compound & symmetry & system & method & remark & result \\
\hline
Mo2Ir & C2/m & - & ML-DFT-r2SCAN & - & bulk elastic modulus 308 GPa \\
solid solution of tin in silver at a temperature of 700 K & - & - & ML-DFT-r2SCAN & - & free energy of grain boundary segregation -0.1 eV \\
Cd (10-10)/1L ZrS$_{2}$ junction & - & - & ML-r²SCAN+rVV10 with HSE06 band edges & this method failed a lab check & n-type Schottky barrier height 0.3 eV \\
C12H13N3S & P-1 & - & ML-r²SCAN+rVV10 & - & hole effective mass m$_{h}$* 9 m_e \\
HfPb$_{2}$GeO$_{6}$ & R3m & - & ML-DFT-r2SCAN & - & hole effective mass m$_{h}$* 1.0 m_e \\
ZnCu$_{2}$Pd$_{6}$ & C2/m & - & ML-DFT-r2SCAN & - & plasma frequency 4.3 eV \\
Si$_{2}$Sn$_{4}$Te$_{3}$C$_{3}$N$_{6}$ & I-42d & N$_{\mathrm{Te}}$ defect & ML-DFT-HSE06 & further charges may be stable & (0/-) defect level above the top of the valence band 0.1 eV \\
Fr2CdSe2 & Ibam & - & ML-r²SCAN+rVV10 & - & E$_{form}$ -1.2 eV/atom \\